Machine-learning estimates, not calculations

The complex formed by a Na dopant on a Si site and a Ge dopant on a Si site in quartz (silicon dioxide) (space group P3_221) was studied in ML-DFT-HSE06, where its binding energy for Fermi level in the middle of the gap (positive if bound) equals 0.23 eV.
W migration by the vacancy mechanism in GaN (space group P63mc) (wurtzite, on Ga's site, paired with a vacancy of Ga, charge -3) was studied in ML-DFT-r2SCAN, where its migration barrier equals 2.43 eV.
The complex formed by a Zr vacancy and a Be dopant on a Zr site in monoclinic zirconium oxide (space group P2_1/c) was studied in estimated DFT-HSE06 (remark: shallow levels aren't counted), where its (2-/4-) CTL above the VBM equals 2.22 eV.
The complex formed by the H interstitial and a Te dopant on a Sb site in gallium(III) antimonide-I was studied in estimated DFT-HSE06, where its binding energy for neutral pair from neutral constituents (positive if bound) equals 1.22 eV.
Te on N's site next to interstitial Mn in beta-Si3N4 (space group P63/m) was studied in ML-DFT-HSE06, where its binding energy for neutral pair from neutral constituents (positive if bound) equals 1.3 eV.
Migration of the Ru(Si)–V(Si) pair in elemental silicon (space group Fd-3m) (diamond-cubic, q = +1) was studied in estimated DFT-r2SCAN, where its migration barrier equals 1.57 eV.
Al on Ce's site next to Te on O's site in ceria (CeO2) (space group Fm-3m) was studied in estimated DFT-HSE06 (remark: shallow levels aren't counted), where its (5+/3+) CTL above the VBM equals 1.15 eV.
Within ML-DFT-HSE06, the complex formed by the H interstitial and a Ti dopant on a Ga site in cubic gallium(III) arsenide (remark: shallow levels aren't counted) is found to have a (+/0) CTL above the VBM of 0.39 eV.
Within ML-estimated DFT-HSE06, the complex formed by a Zn dopant on a Ge site and a P dopant on a Si site in zinc-blende SiGe (space group F-43m) (alloy with ordered site occupancy) is found to have a binding energy for (P(Si)–Zn(Ge))^- from P(Si)^+ + Zn(Ge)^2- (positive if bound) of 1.04 eV.
The complex formed by a Na dopant on a B site and a B-on-N antisite in hexagonal boron nitride was studied in ML-DFT-HSE06, where its binding energy for neutral pair from neutral constituents (positive if bound) equals 3.67 eV.
Bi migration by the interstitial mechanism in CaF2 (space group Fm-3m) (fluorite-type, charge +5) was studied in ML-predicted DFT-HSE06, where its migration barrier equals 3.17 eV.
The complex formed by the F interstitial and a Na dopant on a Zn site in wurtzite zinc(II) oxide (space group P6_3mc) was studied in ML-predicted DFT-HSE06 (remark: shallow levels aren't counted), where its (0/-) CTL below the CBM equals 1.85 eV.
The complex formed by the F interstitial and a Na dopant on a Be site in wurtzite beryllia was studied in ML-estimated DFT-HSE06 (remark: shallow levels aren't counted), where its (+/0) CTL above the VBM equals 0.4 eV.
Within estimated DFT-HSE06, the complex formed by a B vacancy and a Zr dopant on a B site in c-boron monoarsenide is found to have a binding energy for Fermi level in the middle of the gap (positive if bound) of 1.47 eV.
Within estimated DFT-HSE06, the complex formed by a Re dopant on an In site and a P-on-In antisite in cubic indium(III) phosphide (space group F-43m) is found to have a binding energy for neutral pair from neutral constituents (positive if bound) of 0.49 eV.
The complex formed by a Mo dopant on a Ga site and a Fe dopant on a Ga site in monoclinic gallia was studied in estimated DFT-HSE06 (remark: shallow levels aren't counted), where its (0/-) CTL below the CBM equals 0.34 eV.
Sr on Hf's site next to interstitial Mn in monoclinic HfO2 (space group P21/c) was studied in ML-predicted DFT-HSE06, where its binding energy for (Sr(Hf)–Mn(i))^2+ from Sr(Hf)^2- + Mn(i)^4+ (positive if bound) equals 2.47 eV.
The complex formed by a Hf interstitial and an As dopant on an O site in hafnium zirconate (space group Pc) (alloy with ordered site occupancy) was studied in ML-estimated DFT-HSE06 (remark: shallow levels aren't counted), where its (5+/3+) CTL above the VBM equals 1.8 eV.
Within ML-predicted DFT-r2SCAN, migration of the Se(Ni)–V(Ni) pair in nickel disilicide (space group Fm-3m) (fluorite-type) is found to have a migration barrier of 3.03 eV.
Within surrogate DFT-HSE06, Cd migration by the vacancy mechanism in SiC (space group F-43m) (3C, on Si's site, paired with a vacancy of Si, charge +2) is found to have a migration barrier of 5.15 eV.
Fe on Sn's site next to In on Sn's site in α-SnO (space group P4/nmm) was studied in estimated DFT-HSE06, where its binding energy for (Fe(Sn)–In(Sn))^- from Fe(Sn)^0 + In(Sn)^- (positive if bound) equals 0.05 eV.
Within ML-DFT-r2SCAN, migration of the C(Si)–V(Si) pair in cobalt disilicide (space group Fm-3m) (fluorite-type) is found to have a migration barrier of 2.18 eV.
The complex formed by the Cl interstitial and a C dopant on an O site in cuprite (dicopper oxide) was studied in estimated DFT-HSE06, where its binding energy for (C(O)–Cl(i))^0 from C(O)^0 + Cl(i)^0 (positive if bound) equals 1.61 eV.
The complex formed by the Na interstitial and a Sn dopant on a Si site in zircon-type hafnium orthosilicate was studied in surrogate DFT-HSE06, where its binding energy for (Sn(Si)–Na(i))^2- from Sn(Si)^2- + Na(i)^0 (positive if bound) equals 1.18 eV.